We note that Pd3WS8 has an ML-estimated thermal conductivity κ of 16.9 W/(m K).
We note that Hf3Ir3Sb4 has an ML-estimated thermal conductivity κ of 3.91 W/(m K).
We note that BiBPtS4 has an ML-estimated thermal conductivity κ of 2.45 W/(m K).
We note that CuF has an ML-estimated thermal conductivity κ of 2.36 W/(m K).
We note that Tl3AgSe2 has an ML-estimated thermal conductivity κ of 0.319 W/(m K).
We note that EuCo0.64Ni1.36As2 has an ML-estimated thermal conductivity κ of 12.8 W/(m K).
We note that Tl2CdSnSe4 has an ML-estimated thermal conductivity κ of 0.52 W/(m K).
We note that Cd0.85Mg0.15Te has an ML-estimated thermal conductivity κ of 2.07 W/(m K).